## a-Mg–Si–Y–O–N (24.3 at.% Mg, 14.2 at.% Si, 7.3 at.% Y, 34.6 at.% O and 19.5 at.% N)
ML-r2SCAN results
remark: a learned potential made the glass
predicted gap with tail states: 2.97 eV

## a-Si–La–Al–O (15.8 at.% Si, 15.1 at.% La, 5.9 at.% Al and 63.2 at.% O)
ML-HSE06 results
remark: a learned potential made the glass
predicted gap with tail states: 5.69 eV

## amorphous Se65Sc35 oxynitride with 34% N
ML-r2SCAN results
remark: a learned potential made the glass
predicted gap with tail states: 2.40 eV

## amorphous Sb41Al33Ta26 oxynitride with 31% N
ML-HSE06 results
remark: a learned potential made the glass
predicted gap with tail states: 3.10 eV

## amorphous Ta57Sb43 oxide
ML-HSE06 results
remark: a learned potential made the glass
predicted gap with tail states: 4.24 eV

## a-AlGeTeSe (atomic ratio Al:Ge:Te:Se = 17:24:21:38)
ML-HSE06 results
remark: a learned potential made the glass
predicted gap without tail states: 1.94 eV

## a-Al–O–N (40.6 at.% Al, 56.4 at.% O and 3 at.% N)
ML-r2SCAN results
remark: a learned potential made the glass
predicted gap with tail states: 3.65 eV

## a-Sr–Si–Ti–O (18.6 at.% Sr, 17.4 at.% Si, 3.6 at.% Ti and 60.5 at.% O)
ML-HSE06 results
remark: a learned potential made the glass
predicted gap with tail states: 4.88 eV

## amorphous Ge20Si3Se77
ML-HSE06 results
remark: a learned potential made the glass
predicted gap without tail states: 2.41 eV

## a-La–Si–Ti–O (29 at.% La, 7.6 at.% Si, 1.5 at.% Ti and 61.8 at.% O)
ML-r2SCAN results
remark: a learned potential made the glass
predicted gap with tail states: 3.98 eV

## a-GeAsTeSe (atomic ratio Ge:As:Te:Se = 10:30:7:53)
ML-r2SCAN+D3 results
remark: a learned potential made the glass
predicted gap without tail states: 1.63 eV

## amorphous Al53Si30Sc17 oxide
ML-HSE06 results
remark: a learned potential made the glass
predicted gap with tail states: 5.55 eV

## amorphous Ga8Si11Se40Te41
ML-r2SCAN+D3 results
remark: a learned potential made the glass
predicted gap without tail states: 1.18 eV

## amorphous Mg42Si37Zr12Al9 oxide
ML-r2SCAN results
remark: a learned potential made the glass
predicted gap with tail states: 4.21 eV

## a-GaGeAsSeS (atomic ratio Ga:Ge:As:Se:S = 19:25:15:15:26)
ML-r2SCAN+D3 results
remark: a learned potential made the glass
predicted gap without tail states: 1.62 eV

## amorphous As78Ta22 oxynitride with 20% N
ML-r2SCAN results
remark: a learned potential made the glass
predicted gap with tail states: 2.50 eV

## amorphous Si54Mg34Y12 oxynitride with 36% N
ML-r2SCAN results
remark: a learned potential made the glass
predicted gap with tail states: 3.38 eV

## a-PSe (atomic ratio P:Se = 27:73)
ML-HSE06 results
remark: a learned potential made the glass
predicted gap without tail states: 2.20 eV

## a-SiAsSeS (atomic ratio Si:As:Se:S = 6:26:47:21)
ML-HSE06 results
remark: a learned potential made the glass
predicted gap without tail states: 2.46 eV

## a-GeSiTeSe (atomic ratio Ge:Si:Te:Se = 17:11:29:43)
ML-HSE06 results
remark: a learned potential made the glass
predicted gap without tail states: 1.84 eV

## a-GaGeSiSe (atomic ratio Ga:Ge:Si:Se = 4:34:8:54)
ML-r2SCAN+D3 results
remark: a learned potential made the glass
predicted gap without tail states: 1.68 eV

## amorphous S80Ta20 oxide
ML-HSE06 results
remark: a learned potential made the glass
predicted gap with tail states: 4.69 eV

## amorphous Ge21Te79
ML-r2SCAN+D3 results
remark: a learned potential made the glass
predicted gap without tail states: 0.92 eV

## amorphous Si61Y24Mg15 oxynitride with 31% N
ML-HSE06 results
remark: a learned potential made the glass
predicted gap with tail states: 4.51 eV